Approximate values from a learned model for real and hypothetical materials.

Q: What does ML-HSE06 give for Ca2La2CuTi3O12 [P4/mmm]?
A: The estimated band gap is 2.30 eV.

Q: What does ML-r2SCAN give for NiZn on amorphous Al2O3 (remark: a learned potential made the glass)?
A: The unrelaxed work of separation is 0.98 J/m².